A fitted model's guesses for real and hypothetical materials.

amorphous Zr69Ti20Bi11 oxide was studied in ML-r²SCAN with HSE06's shift (remark: a learned potential made the glass; this method failed a lab check), where its predicted Tauc optical gap equals 4.2 eV.
cubic HoAuSn(110) on cubic ScNiSb(110) was studied in ML-r²SCAN+rVV10 with HSE06 band edges (remark: 4f levels left out), where its valence band step from the substrate to the film equals 0.2 eV.